Crystal & Symmetry & Case & Functional & Remark & Result \\
\hline
FrK$_{3}$Zr$_{4}$Tl$_{4}$S$_{12}$ & Imm2 & - & ML-DFT-r2SCAN & - & average electron effective mass 1.45 m₀ \\
YCoC$_{2}$ & Amm2 & - & ML-r2SCAN, quasi-harmonic to first order & - & α$_{V}$/3 at 300 K (r2SCAN) 7.3 ppm/K \\
Ga2HfTaN5 & P312 & - & ML-DFT-r2SCAN & - & ΔE$_{f}$ -1.01 eV/atom \\
NiSi$_{2}$(111)–ML WSe$_{2}$ interface & - & - & ML-r2SCAN+rVV10 with HSE06 band edges & this method failed a lab check & n-type Schottky barrier height 0.94 eV \\
Zn$_{2}$SnSiP$_{4}$ & I$\bar{4}$ & vanadium replacing Sn, in the growth limit that most favours this defect & ML-r2SCAN with HSE06 band edges & further charges may be stable & formation energy for E$_{F}$ in the middle of the band gap 1.27 eV \\
TiV$_{5}$W$_{2}$ & I4/mmm & - & ML-DFT-r2SCAN & - & bulk modulus B$_{0}$ 194 GPa \\
Li$_{5}$PaAsAuS$_{9}$ & Ibam & Sr replacing Au ($\mathrm{Sr_{Au}}$) & ML-DFT-HSE06 & further charges may be stable & (0/-1) level relative to the valence band maximum 1.28 eV \\
FeSr$_{2}$ & I4/mmm & neutral Fe vacancy defect ($\mathrm{Vac_{Fe}}$), in the iron-rich limit & ML-DFT-r2SCAN & - & defect formation energy 0.42 eV \\
Ba$_{3}$ScW$_{2}$O$_{9}$ & P4/n & - & ML-r2SCAN+U & - & predicted band-gap energy 0.67 eV \\
tin & Fd$\bar{3}$m & Y as a dilute alloying solute & ML-DFT-r2SCAN & - & impurity solution energy relative to its pure element 0.08 eV \\
Ca$_{11}$Al$_{14}$S$_{32}$ & C2 & Al vacancy defect ($\mathrm{Vac_{Al}}$) & ML-DFT-HSE06 & further charges may be stable & (+1/0) level relative to the valence band maximum 1.28 eV \\
Re dissolved in Pt at 600 K & - & - & ML-DFT-r2SCAN & - & grain-boundary segregation free energy ΔG$_{seg}$ -0.01 eV \\
a-Ti$_{0.9}$La$_{0.1}$O$_{1.95}$/InGaAs$_{2}$ insulator-semiconductor interface & - & - & ML-r2SCAN with hybrid band edges & a learned potential made the glass; this method failed a lab check & conduction band offset of Ti$_{0.9}$La$_{0.1}$O$_{1.95}$ with respect to InGaAs$_{2}$ 1.53 eV \\
ThAlFe$_{2}$B$_{10}$ & P$\bar{3}$1m & - & ML-DFT-r2SCAN & - & electrical resistivity at 300 K 41.8 micro-ohm cm \\
In$_{x}$Al$_{1-x}$As (x = 0.125)/Hg$_{0.125}$Zn$_{0.875}$Se$_{0.1875}$Te$_{0.8125}$ heterojunction on a (001) ZnTe substrate & - & - & ML-HSE06 + SOC & this method failed a lab check & valence band offset of In$_{0.125}$Al$_{0.875}$As with respect to Hg$_{0.125}$Zn$_{0.875}$Se$_{0.1875}$Te$_{0.8125}$ -0.11 eV \\
PbTiO4 & P21/c & - & ML-r2SCAN+rVV10 & - & average electron effective mass 0.54 m₀ \\